Rough figures, taken from calculations and perturbed at random.

In the approximate r2SCAN+rVV10 with HSE06 band edges description of a vertical BiOBr/MgAl2Se4 heterostructure of monolayers, the conduction band lineup (BiOBr measured from MgAl2Se4) is -1.39 eV.
Checked the approximate r2SCAN+rVV10 with HSE06 band edges conduction band lineup (HfS3 measured from WSSe) for a vertical HfS3/WSSe heterostructure of monolayers and got -1.00 eV.
Density functional theory with approximate r2SCAN+rVV10 with HSE06 band edges puts the conduction band lineup (WSSe measured from PtSSe) for a vertical WSSe/PtSSe heterostructure of monolayers at 0.59 eV.
Question: For a vertical MoSSe/W0.5Mo0.5S2 heterostructure of monolayers, what is the conduction band lineup (MoSSe measured from Mo0.5W0.5S2) in approximate r2SCAN+rVV10 with HSE06 band edges? Answer: 0.21 eV.
Within the approximate r2SCAN+rVV10 with HSE06 band edges approximation, the conduction band lineup (Mo0.25W0.75S2 measured from HfSe2) for Mo0.25W0.75S2 on HfSe2 takes the value 0.96 eV.
Evaluating the conduction band lineup (WSeS measured from WSeTe) for a vertical WSeS/WSeTe heterostructure of monolayers with approximate r2SCAN+rVV10 with HSE06 band edges gives -0.73 eV.
The approximate r2SCAN+rVV10 with HSE06 band edges value of the conduction band lineup (PtTeS measured from WTeSe) for PtTeS on WTeSe (remark: unreliable, as it has next to no gap) is about -0.90 eV.
Q: What is the approximate r2SCAN+rVV10 with HSE06 band edges conduction band lineup (HfNBr measured from PtSe2) for HfNBr on PtSe2? A: about 0.0 eV.
